Estimated by a model fitted to DFT

At the ML-estimated r²SCAN+rVV10 level, HoTl(100) [Pm-3m] grown on FeSn(0001) [P6/mmm] shows a W_sep of 3.07 J m-2.

At the ML-estimated r²SCAN+rVV10 level, I-42m Cu2CdGeTe4(001) on Pm-3m CsBr(110) shows a W_sep of 0.35 J m-2.

At the ML-estimated r²SCAN+rVV10 level, F-43m GaN(100) on Fm-3m LiBr(100) shows a W_sep of 0.94 J m-2.

At the ML-estimated r²SCAN+rVV10 level, LaMg3(100) [Fm-3m] grown on LiGa(100) [Fd-3m] shows a W_sep of 1.66 J m-2.

At the ML-estimated r²SCAN+rVV10 level, Sc(0001) on a K2NiF4-structured Sr2TiO4(001) substrate (remark: this method failed a lab check: a work of adhesion's change between two substrates) shows a W_sep of 1.75 J m-2.

At the ML-estimated r²SCAN+rVV10 level, Mo3B2(100) [P4/mbm] grown on BaMg2As2(10-11) [P-3m1] (remark: this method failed a lab check: work of separation) shows a W_sep of 1.61 J m-2.

According to ML-estimated r²SCAN+rVV10, K(110) on Li2CO3(001) (zabuyelite structure) (remark: this method failed a lab check: a work of adhesion's change between two substrates) has a W_sep of 0.5 J m-2.

According to ML-estimated r²SCAN+rVV10, P63/mmc Ti3Al(10-10) on P63/mmc Ti2AlN(10-10) has a W_sep of 2.95 J m-2.